{"compound": "K2Fe(SO4)2·2H2O", "space_group": "P-1", "method": "ML-DFT-HSE06", "electronic permittivity": 2.4}
{"compound": "Sr4Zr2Zn6Ga9Ir2Pd9", "space_group": "Cmmm", "method": "ML-DFT-r2SCAN", "predicted band gap [eV]": 0.0}
{"compound": "monoclinic Hf₅TbZn₆", "space_group": "C2/m", "system": "(101̄) surface", "method": "ML-DFT-r2SCAN", "surface energy [J/m²]": 1.8}
{"compound": "V₃B₂/GaN(101̄0) contact", "method": "ML-r2SCAN with HSE06 band edges", "remark": "this method failed a lab check", "electron barrier [eV]": 0.8}